Compound  Space group  Theory  mh* (DOS) [m_0]
Cs3S4V  Pnma, No. 62  ML-r²SCAN+rVV10  5.7
CsKAgBr3  P21/m  ML-r²SCAN+rVV10  5.9